Values estimated by a neural network for possibly hypothetical materials:

At the ML-r²SCAN+rVV10 level, Pt(111) on TiAl-ended Ti3AlC(111) (antiperovskite structure) (remark: this method failed a lab check) shows a separation work of 6.01 J/m2.

According to ML-r²SCAN+rVV10, W (110)/NaF (001) (remark: this method failed a lab check) has a separation work of 0.42 J/m2.